1. (010)-oriented Ru2Ta3N5 surface (C2/m): ML-DFT-r2SCAN ΔE_F* (r2SCAN) -1.7 eV
2. CdP2 (Pna21), carbon dopant on a phosphorus site: ML-r2SCAN with HSE06 band edges (remark: further charges may be stable) (0/-) defect level above the top of the valence band 0.5 eV
3. ZnP2 (Pna21), sulfur dopant on a phosphorus site: ML-r2SCAN with HSE06 band edges (remark: further charges may be stable) (+/0) defect level above the top of the valence band 1.4 eV
4. non-crystalline Si0.59Y0.33B0.08O1.052N0.495: ML-r2SCAN+rVV10 (remark: a learned potential made the glass) mass density 3.6 g/cm^3